Approximate values from a learned model for possibly hypothetical materials.

At the ML-r2SCAN+rVV10 level, a Ca(001) coating on SrHfO3(001) (orthorhombic perovskite type) (remark: this method failed a lab check) shows a work of separation of 1.17 J/m².
According to ML-r2SCAN with HSE06 band edges, Hg vacancy in UAl2ZnHg3S8 (space group P-1) (remark: further charges may be stable) has a transition level above valence band (0/-1) of 0.50 eV.
According to ML-r2SCAN+rVV10, P-6m2 LiPd(0001) on Fm-3m Xe(100) (remark: this method failed a lab check) has a work of separation of 0.17 J/m².
At the ML-r2SCAN+D3 level, a-As75Se18Sb7 (remark: a learned potential made the glass) shows an estimated gap without tail states of 1.29 eV.
At the ML-r2SCAN+U+rVV10 level, elpasolite UNaCs2Cl6 shows a hole mass of 16.9 m_e.
According to ML-DFT-r2SCAN, SrCaTa2O7 (space group Immm) has an estimated band gap of 2.89 eV.
According to ML-r2SCAN+rVV10, YSbSi2As8Te6 (space group P-1) has a mean lattice thermal conductivity with one isotope of each element at 300 K by the Boltzmann equation in r2SCAN of 1.08 W/(m K).
At the ML-DFT-r2SCAN level, the Ge–Au exchange defect in AuTaGe (space group Pnma) (charge: 0) shows an energy to exchange two nearby atoms of 0.90 eV.
According to ML-r2SCAN+rVV10, C26H22Br2N2O2 (space group P-1) has an electron effective mass of 5.6 electron masses.
According to ML-DFT-r2SCAN, amorphous Si89La11 oxynitride with 7% N (remark: a learned potential made the glass) has a formation energy of -2.83 eV/atom.
At the ML-DFT-r2SCAN level, Ti5Fe12O16 (space group I23) shows a formation energy of -1.85 eV per atom.
At the ML-r2SCAN+U level, a neutral Sc monovacancy in Sc4Ba3O9 (space group R-3c) (Sc-rich) shows a formation energy of 12.78 eV.
At the ML-r2SCAN+rVV10 level, a V(110) coating on AlN(10−10) (wurtzite type) (remark: this method failed a lab check) shows a work of separation of 3.26 J/m².
At the ML-DFT-r2SCAN level, HfNiSrS3 (space group P21/m) shows a plasma frequency of 0.80 eV.
At the ML model of the study of adsorption in HSE06 (starting from r2SCAN's structures) level, AuCuGe(001) surface (space group P4/nmm) shows an adsorption energy of C by HSE06 of 4.52 eV.
At the ML-r2SCAN+U level, Sr4YCo7O13 (space group P-1) shows a formation energy of -2.08 eV per atom.
According to ML-DFT-r2SCAN, CuCr2NbSe6 (space group Amm2) has a shear modulus of 27.8 GPa.
According to ML-DFT-r2SCAN, amorphous Hf51N25Mg16Al8 oxide (remark: a learned potential made the glass) has a static dielectric constant of 15.9.
At the ML-DFT-r2SCAN level, Cu2SbTe (space group P-6m2) shows a plasma frequency of 7.00 eV.
At the ML model of the study of adsorption in HSE06 (starting from r2SCAN's structures) level, the (102) surface of MgBeAsF (space group P4/nmm) shows an adsorption energy of H by HSE06 of 0.88 eV.
At the ML model of a dielectric-dependent hybrid with spin–orbit coupling level, the junction between SrxCa1−xTiO3 (x = 0.5) and KTaO3, (001) orientation, at the in-plane lattice constant of SrTiO3 (remark: this method failed a lab check) shows a hole barrier from the first layer into the second of 0.43 eV.
At the ML-r2SCAN+rVV10 with HSE06 band edges level, a Ti(0001) coating on Y2SiO5(−111) (X2 oxyorthosilicate type) shows an electron barrier of 1.91 eV.
According to ML-r2SCAN+rVV10, amorphous 80.2WO3-18.3MgO-1.5In2O3 (mol%) (remark: a learned potential made the glass) has a density of 5.40 g/cm³.
At the ML-r2SCAN+rVV10 level, Nb(110) on AlPO4(10−12) (berlinite structure) (remark: this method failed a lab check) shows a work of separation of 1.41 J/m².
At the ML-DFT-r2SCAN level, SnMg15Ge32 (space group Cm) shows a shear modulus of 29.6 GPa.
According to ML-r2SCAN+rVV10, ZnC4H2O4(H2O)2 in bilayer form (remark: this method failed a lab check) has a work of separation of 0.621 J/m².
At the ML-r2SCAN with HSE06 band edges level, Li vacancy in Li2ZnSnS4 (space group I-42m) (remark: further charges may be stable) shows a transition level above valence band (0/-1) of 0.85 eV.
According to ML-r2SCAN with hybrid band edges, a-Zr0.8Sm0.2O1.9/1L-MoSe2 (remark: a learned potential made the glass; this method failed a lab check; 4f levels left out) has an electron barrier of 1.88 eV.
According to ML-DFT-r2SCAN, Zr3Sn on top of a-HfSiO4 (remark: a learned potential made the glass) has a unrelaxed work of separation of 1.60 J/m².
According to ML-r2SCAN+rVV10, Mo(110) on TaSi2(0001) (C40 structure) (remark: this method failed a lab check) has a work of separation of 5.16 J/m².
According to ML-DFT-r2SCAN, Pd4RuGe5 (space group P4/mmm) has a plasma frequency of 5.02 eV.
At the ML-GW (G0W0@r2SCAN) level, KDyO2 (space group C2/c) (remark: 4f levels left out) shows an estimated band gap of 6.34 eV.